# Neural-network predictions for real and hypothetical materials (not simulated directly)

Within ML-r2SCAN+rVV10, Al2YbAs2O7 [#155] is found to have an average lattice thermal conductivity κL at 300 K without isotope scattering (Boltzmann transport equation, r2SCAN) of 3 W m-1 K-1.
Within ML-r2SCAN+U, the (10-1) surface of Li3MnF6 [P21/c] (from the bulk band edges) is found to have an IP of 7.0 eV.
Within ML-r²SCAN, amorphous Si0.83La0.11Mg0.06OxNy (N/(N+O) = 0.19) (remark: a learned potential made the glass) is found to have an E_form of -2.6 eV atom⁻¹.
The (20-21) face of SnRhSc [#189] was studied in ML-r²SCAN, where its DFT-r2SCAN CO adsorption energy equals -1.9 eV.
Ir3CoFeAl8Y3 [#12] was studied in ML-r²SCAN, where its shear modulus equals 62 GPa.
Within ML-r²SCAN, the (31-42) face of Sn3Au2Mn [#167] is found to have a surface energy σ of 0.8 J m⁻².
Within ML-r²SCAN, Na3W10Si16 [I4/mmm] is found to have a B0 of 116 GPa.
The V_Ca defect in TiY2CaO6 [#146] (in the growth that favours it most) was studied in ML-r2SCAN with HSE06 band edges (remark: further charges may be stable), where its midgap formation energy equals 0.7 eV.